WCoMn (P3212), (11-20) surface
functional: ML-LDA
work function Φ: 4.70 eV

CoSi2(110)/ML MoSe2
functional: ML-r2SCAN+rVV10 with HSE06 band edges
remark: this method failed a lab check
φ_Bn: 0.68 eV

trigonal HfS2(0001)/monoclinic CaGa4O7(20-1)
functional: ML-r2SCAN+rVV10 with HSE06 band edges
barrier height for holes going from HfS2 to CaGa4O7: 0.26 eV

La5Ni2Sn2Si4ClF (R3m)
functional: ML-r2SCAN+rVV10
formation energy per atom: -1.32 eV per atom

amorphous Ge85Y15 oxide
functional: ML-r2SCAN
remark: a learned potential made the glass
estimated energy gap including band tails: 3.65 eV

La3Ag9Zn2 (Immm)
functional: ML-r2SCAN
modulus of rigidity: 20.1 GPa

Mn2GaMo3Au6 (F-43m), Mn and Au on each other's sites, charge: 0
functional: ML-r2SCAN
antisite pair formation energy (nearby sites): 0.01 eV

Hg0.25Cd0.6875Mg0.0625Te/In0.3125Al0.4375Ga0.25As0.5Sb0.5 on InSb(110)
functional: ML-HSE06 + spin-orbit coupling
remark: this method failed a lab check
barrier height for electrons going from Hg0.25Cd0.6875Mg0.0625Te to In0.3125Al0.4375Ga0.25As0.5Sb0.5: -0.43 eV